Machine-learning estimates, not calculations

surrogate HSE06 predicts that a complex of Lu incorporated on the Hf sublattice and the C interstitial in baddeleyite-type HfO$_2$ has a binding energy (positive if they attract) (Lu_Hf(-1) + C_i(-3) → Lu_Hf–C_i(-4)) of -0.43 eV. ML-estimated HSE06 predicts that B on Si's site next to Pt on C's site in 4H-SiC (space group P63mc) has a binding energy (positive if they attract) (between neutral defects) of 3.34 eV.